Within ML-r²SCAN, a dilute Sr solute in Mo (space group Im-3m) is found to have a solution energy relative to the elemental solute of 4.8 eV.
Within ML-r2SCAN+rVV10 with HSE06 band edges, fluorine on the sulfur site in triclinic HgTeS$_{3}$ (space group P$\bar{1}$) (under the most favorable growth conditions for the defect) (remark: further charges may be stable) is found to have a formation energy with the Fermi level at midgap of 0.7 eV.
Within ML-r²SCAN, the cubic Sb$_{2}$Be$_{4}$GaSn(111) surface (space group Fd$\bar{3}$m) is found to have a surface formation energy of 0.4 J/m².
Within ML-r²SCAN, orthorhombic Pt$_{3}$IrV$_{12}$ (space group Pmmm) is found to have an estimated bandgap of 0.0 eV.
Within ML-r²SCAN, amorphous Hf$_{9}$Ni$_{21}$W$_{70}$ (remark: a learned potential made the glass) is found to have a density of 16.5 g/cm3.
Within ML-r²SCAN, the orthorhombic Ta$_{5}$Si$_{4}$(401) surface (space group Cmce) is found to have a workfunction of 4.4 eV.
tetragonal Ir$_{7}$SnNi$_{7}$Cu$_{5}$ (space group P4/mmm) was studied in ML-r²SCAN, where its estimated bandgap equals 0.0 eV.
Within ML-r²SCAN, orthorhombic Zr$_{3}$N$_{2}$ (space group Fddd) is found to have a shear modulus G of 105 GPa.
Within ML-r²SCAN, monoclinic NbCd$_{2}$K$_{3}$O$_{6}$ (space group C2/m) is found to have an effective mass of electrons of 0.5 m_0.
amorphous Sn$_{0.58}$Hf$_{0.42}$O$_{2}$ was studied in ML-r2SCAN+rVV10 (remark: a learned potential made the glass), where its E equals 136 GPa.
Within ML-r2SCAN+rVV10 with HSE06 band edges, monolayer lead iodide supported on niobium nitride (100) (remark: this method failed a lab check) is found to have an n-type barrier height of 0.1 eV.
Within ML-r²SCAN, monoclinic KH$_{5}$P$_{2}$O$_{8}$ (space group P2$_{1}$/c) is found to have a shear modulus G of 10 GPa.
Pm-3m AuZn(100) on F-43m BeTe(100), fit 2 was studied in ML-r2SCAN+rVV10 with HSE06 band edges (remark: this method failed a lab check), where its n-type barrier height equals 1.7 eV.
Sulfur on the nitrogen site in orthorhombic Au$_{2}$N$_{3}$O$_{10}$ (space group Cmc2$_{1}$) was studied in an ML model of the study of a defect (r2SCAN+rVV10, against HSE06's band edges, with one trapped carrier's self-interaction removed) (remark: further charges may be stable), where its defect formation energy for a midgap Fermi level, minimized over the allowed atomic chemical potentials equals 2.0 eV.
orthorhombic Ga$_{2}$Cd$_{14}$Zn$_{6}$Al$_{3}$Be$_{6}$Ca$_{3}$ (space group Imm2) was studied in ML-r²SCAN, where its electrical resistivity at 300 K equals 18 μΩ·cm.
K2PbCu(NO2)6 (space group Fmmm) was studied in ML-HSE, where its estimated bandgap equals 2.1 eV.